Values estimated by a neural network for known or invented materials (not first-principles results)

Within ML-r²SCAN+rVV10, the fcc Al(100)/monoclinic LaVO4(001) interface is found to have an interface dipole (ID) of 0.3 eV.